Rough figures, taken from calculations and perturbed at random

W on the Hf site in monoclinic HfO2 [P21/c] was studied in approximate HSE06, where its ε(0/-1) measured down from the conduction band edge equals 0.73 eV.